Estimates, from a fitted model

ML-estimated highest Raman-active frequency [cm⁻¹]:
Ag2Cd2S3: 318
Ta0.9754Mo0.0246: 183
K2SrS2C3N4: 2062
LaN3O9: 1569
Al4BaO7: 961
Cu0.1Mn0.9Sb2Se4: 227
Cs2AgScCl6: 322
monoclinic LiK3(PtO3)2 (space group C2/m, No. 12): 603
CaH2CsClO3: 2702
KEu2As3Se10: 283
In5Se5I: 213
Sr4HgRuO7: 647
GdBiO3: 604
Ba2YNbS6: 430
Gd7NiO12: 640
AgS2: 481